Machine-learning estimates, not calculations

With ML-predicted r2SCAN meta-GGA, we obtain for W interstitial migration in diamond-cubic C (+2 charge state) a migration barrier of 3.42 eV.
With surrogate r2SCAN meta-GGA, we obtain for Cu interstitial migration in bixbyite Sc₂O₃ (+1 charge state) a migration barrier of 0.83 eV.
Calculations on W interstitial migration in bixbyite In₂O₃ (+2 charge state) with surrogate HSE06 hybrid DFT yield a migration barrier of 1.65 eV.
With surrogate r2SCAN meta-GGA, we obtain for vacancy-assisted diffusion of substitutional W on Zn sites in zinc-blende ZnS (+2 charge state) a migration barrier of 2.04 eV.
With surrogate r2SCAN meta-GGA, we obtain for vacancy-assisted diffusion of substitutional Ag on N sites in WC-type TaN a migration barrier of 4.73 eV.
With estimated HSE06 hybrid DFT, we obtain for Pt interstitial migration in zircon-type ZrSiO₄ (neutral) a migration barrier of 0.59 eV.
Calculations on vanadium interstitial migration in monoclinic ZrO₂ (+3 charge state) with ML-predicted HSE06 hybrid DFT yield a migration barrier of 2.34 eV.
Calculations on F migration by the vacancy mechanism in SrTiO3 (space group I4/mcm) (tetragonal, on O's site, paired with a vacancy of O, charge +3) with surrogate r2SCAN meta-GGA yield a migration barrier of 0.71 eV.
With ML-r2SCAN meta-GGA, we obtain for La interstitial migration in AlAs (+3 charge state) a migration barrier of 1.49 eV.
With surrogate r2SCAN meta-GGA, we obtain for vacancy-assisted diffusion of substitutional Te on Au sites in Au a migration barrier of 0.66 eV.
Calculations on Ru interstitial migration in rhombohedral LiTaO₃ (neutral) with estimated r2SCAN meta-GGA yield a migration barrier of 1.16 eV.
Calculations on vacancy-assisted diffusion of substitutional I on F sites in fluorite-type CaF₂ (-1 charge state) with ML-HSE06 hybrid DFT yield a migration barrier of 3 eV.
Calculations on vacancy-assisted diffusion of substitutional C on O sites in wurtzite BeO (neutral) with surrogate r2SCAN meta-GGA yield a migration barrier of 3.1 eV.
Calculations on Sb interstitial migration in Ge (-1 charge state) with ML-predicted r2SCAN meta-GGA yield a migration barrier of 0.94 eV.
Calculations on Ga interstitial migration in zircon-type HfSiO₄ (-1 charge state) with ML-estimated r2SCAN meta-GGA yield a migration barrier of 0.52 eV.
With ML-estimated r2SCAN meta-GGA, we obtain for vanadium interstitial migration in zinc-blende BAs (+3 charge state) a migration barrier of 2.4 eV.
With estimated r2SCAN meta-GGA, we obtain for vacancy-assisted diffusion of substitutional W on Al sites in corundum Al₂O₃ (-2 charge state) a migration barrier of 3 eV.
With estimated HSE06 hybrid DFT, we obtain for vacancy-assisted diffusion of substitutional Ca on Ti sites in anatase TiO₂ (-6 charge state) a migration barrier of 2.17 eV.
With ML-HSE06 hybrid DFT, we obtain for Mn interstitial migration in InP (+3 charge state) a migration barrier of 1.19 eV.
With ML-estimated r2SCAN meta-GGA, we obtain for Te migration by the interstitial mechanism in WS2 (space group P63/mmc) (bulk 2H, charge 0) a migration barrier of 1.16 eV.
With ML-estimated r2SCAN meta-GGA, we obtain for vacancy-assisted diffusion of substitutional Pt on Ir sites in Ir a migration barrier of 2.55 eV.
Calculations on Au interstitial migration in ZnSe (+1 charge state) with surrogate r2SCAN meta-GGA yield a migration barrier of 0.46 eV.
With ML-predicted r2SCAN meta-GGA, we obtain for vacancy-assisted diffusion of substitutional Cr on Zr sites in rock-salt ZrN a migration barrier of 3.69 eV.
With ML-predicted HSE06 hybrid DFT, we obtain for S migration by the interstitial mechanism in GaP (space group F-43m) (zinc-blende, charge 0) a migration barrier of 1.06 eV.